| compound | theory | valence offset (film less substrate) [eV] |
|---|---|---|
| tetragonal Ba₃In₂O₆ (001)/cubic GaP (110) | ML-r²SCAN+rVV10 with HSE06 band edges | -1.26 |
| scheelite CaWO₄ (001)/cubic Ge (110) | ML-r²SCAN+rVV10 with HSE06 band edges | -4.67 |
| cubic LiBr (100)/ferroelectric orthorhombic HfO₂ (100) | ML-r²SCAN+rVV10 with HSE06 band edges | 1.14 |
| orthorhombic FeP₂ (101)/hexagonal Na₃P (0001) | ML-r²SCAN+rVV10 with HSE06 band edges | 0.16 |